crystal	symmetry	case	method	remark	result
Be1 O1	P63mc	Ga_Be, at the allowed chemical potentials that minimize its formation energy	ML-r2SCAN with HSE06 band edges	further charges may be stable	E_form (E_F at midgap) 2.04 eV
junction between In0.875Ga0.125As and Al0.625Ga0.375As0.5625Sb0.4375 (substrate: AlAs0.375Sb0.625(001))	-	-	ML-HSE06+SOC	this method failed a lab check	ΔE_v (first layer relative to the second layer) -0.08 eV